Estimated by a model fitted to DFT

Pm-3m rubidium auride (110) on a R-3m Ba3Nb2O8 (01-12) substrate; ML-r²SCAN+rVV10; interfacial work of separation 0.71 J m-2